Surrogate-model predictions

ML-estimated HSE06 predicts that an interstitial F atom complexed with Ga replacing Zn in cubic ZnS has an E$_{b}$ for (Ga$_\text{Zn}$-F$_\text{i}$)$^{1+}$ from Ga$_\text{Zn}^{1+}$ + F$_\text{i}^{0}$ (> 0 is attractive) of 0.13 eV.
surrogate HSE06 predicts that B on Zr's site next to interstitial Cl in monoclinic ZrO2 [P21/c] has an E$_{b}$ for Fermi energy at the conduction band edge (> 0 is attractive) of 0.93 eV.